ML-HSE06 with spin–orbit coupling gives the InAs–In$_{0.5}$Ga$_{0.5}$P$_{0.5}$Sb$_{0.5}$ heterointerface grown on GaSb(001) (remark: this method failed a lab check) an E$_v$(InAs) - E$_v$(In$_{0.5}$Ga$_{0.5}$P$_{0.5}$Sb$_{0.5}$) of -0.3 eV.
ML-HSE06 with spin–orbit coupling predicts that the Cd$_{0.9375}$Zn$_{0.0625}$Te–Mg$_{0.4375}$Hg$_{0.5625}$Te heterointerface grown on GaSb(110) (remark: this method failed a lab check) has an E$_v$(Zn$_{0.0625}$Cd$_{0.9375}$Te) - E$_v$(Hg$_{0.5625}$Mg$_{0.4375}$Te) of 0.0 eV.